Machine-learning estimates for known or invented materials:

With ML-r2SCAN, we obtain for an orthorhombic GeSn5(201) slab (space group Cmmm) a DFT-r2SCAN NH3 adsorption energy of -0.5 eV.
Calculations on orthorhombic yttrium chloride (space group Pnma) with ML-r2SCAN yield a clamped-ion dielectric permittivity ε(∞) of 3.4.
Calculations on tetragonal B15Co4GeNdTa9 (space group I4_1md) with ML-r2SCAN (remark: 4f levels left out) yield a predicted band gap of 0.0 eV.
With an ML model of the study of adsorption in HSE06+D4 (starting from r2SCAN's structures), we obtain for the (111) surface of HfZn2Ge (space group P4/mmm) a H adsorption energy (HSE06+D4) of -0.5 eV.